Estimated by a model fitted to DFT

ML-predicted hybrid DFT (HSE06) gives Fe on Zr's site next to interstitial O in monoclinic ZrO2 in P21/c an association energy (energy released on pairing) for neutral defects of 0.56 eV.

ML-hybrid DFT (HSE06) predicts that Al on Hf's site next to F on O's site in HfSiO4 in I41/amd has an association energy (energy released on pairing) for EF at the VBM of 0.14 eV.

ML-predicted hybrid DFT (HSE06) predicts that the gallium-tungsten pair (Ga_S–W_i) in tungstenite (tungsten(IV) sulfide) in P63/mmc has an association energy (energy released on pairing) for (Ga_S-W_i)′ from Ga_S′ + W_i× of 2.03 eV.

ML-estimated hybrid DFT (HSE06) predicts that the copper-magnesium pair (Cu_Al–Mg_Al) in theta-aluminum(III) oxide has an association energy (energy released on pairing) for (Cu_Al-Mg_Al)′′ from Cu_Al′ + Mg_Al′ of -0.33 eV.

ML-hybrid DFT (HSE06) gives a substitutional Al impurity at the Zn site neighboring a substitutional K impurity at the Zn site in InGaZnO4 in P2/m (an ordered alloy) an association energy (energy released on pairing) for EF at the VBM of -0.04 eV.

surrogate hybrid DFT (HSE06) gives the carbon-hafnium pair (C_Al–Hf_Al) in w-aluminium nitride an association energy (energy released on pairing) for (C_Al-Hf_Al)× from C_Al′ + Hf_Al• of 1.74 eV.

ML-predicted hybrid DFT (HSE06) gives the beryllium-yttrium pair (Be_Hf–Y_Hf) in baddeleyite-type hafnium(IV) oxide an association energy (energy released on pairing) for (Be_Hf-Y_Hf)× from Be_Hf• + Y_Hf′ of 1.23 eV.

surrogate hybrid DFT (HSE06) predicts that the sodium-vacancy pair (Na_Si–V_O) in alpha-quartz silicon(IV) oxide has an association energy (energy released on pairing) for neutral defects of 5.51 eV.

ML-estimated hybrid DFT (HSE06) predicts that the carbon-calcium pair (C_W–Ca_W) in 2H-tungsten(IV) selenide has an association energy (energy released on pairing) for EF at the VBM of 1.5 eV.

ML-estimated hybrid DFT (HSE06) predicts that the complex formed by molybdenum on the gallium site and vanadium at an interstitial site in monoclinic gallium sesquioxide has an association energy (energy released on pairing) for (Mo_Ga-vanadium_i)• from Mo_Ga× + vanadium_i• of 0.46 eV.

surrogate hybrid DFT (HSE06) predicts that the carbon-zirconium pair (C_O–Zr_Zn) in zincite (zinc monoxide) has an association energy (energy released on pairing) for neutral defects of 1.98 eV.

ML-predicted hybrid DFT (HSE06) gives Mg on In's site next to Sn on In's site in CuAu-I ordered InGaAs2 in P-4m2 (an ordered alloy) an association energy (energy released on pairing) for (Mg_In-Sn_In)× from Mg_In′ + Sn_In• of 0.24 eV.